Machine-learning estimates, not calculations

We ran ML-predicted HSE06 on a vacancy of O next to interstitial Co in monoclinic HfO2 and found that its energy lowering upon pairing, v_O(+2) + Co_i(+1) → v_O–Co_i(+3) is 0.18 eV.